{"compound": "W on top of InAs(001)", "method": "ML-r²SCAN", "interface energy E_int [J/m2]": 1.75}
{"compound": "melt-quenched amorphous In₀.₁₉Si₀.₃S₀.₅₁", "method": "ML-r²SCAN+rVV10", "remark": "a learned potential made the glass", "energy of formation [eV/atom]": -0.43}
{"compound": "melt-quenched amorphous Al₀.₁₃Sb₀.₆₃Te₀.₂₄", "method": "ML-r²SCAN+rVV10", "remark": "a learned potential made the glass", "density ρ [g/cc]": 5.73}
{"compound": "HgO2", "space_group": "C2/c", "system": "O vacancy", "method": "ML-r²SCAN with HSE06 band edges", "remark": "further charges may be stable", "(0/−1) defect level above the top of the valence band [eV]": 1.64}
{"compound": "LiTi₂Se₃", "space_group": "No. 148", "method": "ML-r²SCAN+rVV10", "modulus of rigidity [GPa]": 45.0}
{"compound": "KSn₃As₃", "space_group": "No. 62", "method": "ML-HSE06", "predicted bandgap [eV]": 0.97}
{"compound": "InGa₂As₃", "space_group": "No. 31", "system": "(010)-oriented surface", "method": "ML-RPBE", "nitrogen adsorption energy calculated with the RPBE functional [eV]": 1.89}
{"compound": "largely disordered SrAg on amorphous ZrO2 with 4.5 O/nm² between them", "method": "ML-r²SCAN", "remark": "a learned potential made the glass", "unrelaxed work of adhesion [J/m2]": 3.15}
{"compound": "cubic Sr₃SnO(111)/cubic HoTl(111) interface, fit 3", "method": "ML-r²SCAN+rVV10", "remark": "this method failed a lab check", "work of separation (WoS) [J/m2]": 1.79}
{"compound": "YSc₅BeCdPt₅", "space_group": "No. 65", "method": "ML-LDA", "modulus of rigidity [GPa]": 44.0}
{"compound": "Sr₈U₃Mn₁₀Nb₃O₄₀", "space_group": "No. 143", "method": "ML-r²SCAN+U", "bulk elastic modulus [GPa]": 137}
{"compound": "LiBiAs2O7", "space_group": "C2", "system": "As and Bi on each other's sites, charge: 0", "method": "ML-r²SCAN", "formation energy of a close antisite pair [eV]": 2.46}